Estimates for ideal, clean interfaces

formula & theory & work of separation [J/m²] \\
\hline
P213 RhSi(110) on P63/mmc Nb2AlC(0001) & estimated r²SCAN+rVV10 & 4.4 \\
I4/m Ti5Te4(110) on P-6m2 NbN(10-10) & estimated r²SCAN+rVV10 & 1.2 \\